Estimated by a model fitted to DFT

Formula  Functional  Remark  Result
Dy(10-11)/TiH2(101) interface  ML-estimated r2SCAN+rVV10  -  work of separation (WoS) 2.16 J m⁻²
Pm-3m RuAl(111) on I4/mcm CuAl2(110)  ML-estimated r2SCAN+rVV10  -  work of separation (WoS) 5.13 J m⁻²
Ca(100)/ZrRh3(100) interface  ML-estimated r2SCAN+rVV10  -  work of separation (WoS) 2.98 J m⁻²
MgAl2C2(0001)/CaS(100) interface  ML-estimated r2SCAN+rVV10  -  work of separation (WoS) 0.63 J m⁻²
Rh2P(100)/CrO2(100) interface  ML-estimated r2SCAN+rVV10  -  work of separation (WoS) 2.41 J m⁻²
Ibam Ti6Ge5(010) on Cmcm Nb2B3(010)  ML-estimated r2SCAN+rVV10  -  work of separation (WoS) 3.96 J m⁻²
MgPd(110)/NaRhO2(10-14) interface  ML-estimated r2SCAN+rVV10  this method failed a lab check: work of separation  work of separation (WoS) 1.85 J m⁻²
Cs(111)/Ta2Ni(110) interface  ML-estimated r2SCAN+rVV10  -  work of separation (WoS) 0.88 J m⁻²
tetragonal MoO2(101)/MgMoN2(0001) interface  ML-estimated r2SCAN+rVV10  this method failed a lab check: work of separation  work of separation (WoS) 2.84 J m⁻²
cubic CdS(110)/LiF(100) interface  ML-estimated r2SCAN+rVV10  -  work of separation (WoS) 0.25 J m⁻²
NaInSe2(10-14)/CuGaTe2(110) interface  ML-estimated r2SCAN+rVV10  -  work of separation (WoS) 0.43 J m⁻²
Tb2O2Te(103)/PbF2(110) interface  ML-estimated r2SCAN+rVV10  -  work of separation (WoS) 1.04 J m⁻²
TaRu(110)/Na(110) interface  ML-estimated r2SCAN+rVV10  -  work of separation (WoS) 1.53 J m⁻²
NdMg2(111)/YGe3(001) interface  ML-estimated r2SCAN+rVV10  -  work of separation (WoS) 2.16 J m⁻²
Pd3Te2(010)/Pd7Se2(001) interface  ML-estimated r2SCAN+rVV10  -  work of separation (WoS) 2.31 J m⁻²
Co(0001) on Sn-ended Ti2SnC(0001) (211 MAX structure)  ML-estimated r2SCAN+rVV10  this method has passed no lab check, and failed one on pairs that react  interfacial cleavage energy 3.13 J m⁻²
Pbcn FeAl3Si2(110) on R-3m RbLaS2(10-14)  ML-estimated r2SCAN+rVV10  this method failed a lab check: work of separation  work of separation (WoS) 0.82 J m⁻²
XeF4(10-2)/cubic CdS(110) interface  ML-estimated r2SCAN+rVV10  -  work of separation (WoS) 0.57 J m⁻²
FeAs2(101)/cubic CdS(100) interface  ML-estimated r2SCAN+rVV10  -  work of separation (WoS) 1.28 J m⁻²
YRh2(111)/Rh2P(111) interface  ML-estimated r2SCAN+rVV10  -  work of separation (WoS) 3.11 J m⁻²
Th(110)/Ta3Al2C(110) interface  ML-estimated r2SCAN+rVV10  -  work of separation (WoS) 3.45 J m⁻²
V(100)/TaSe3(001) interface  ML-estimated r2SCAN+rVV10  -  work of separation (WoS) 2.9 J m⁻²
Rb2PtS2(001)/Rh2O3(010) interface  ML-estimated r2SCAN+rVV10  -  work of separation (WoS) 0.74 J m⁻²
SmRh(110)/AlPO4(10-10) interface  ML-estimated r2SCAN+rVV10  this method failed a lab check: work of separation  work of separation (WoS) 1.71 J m⁻²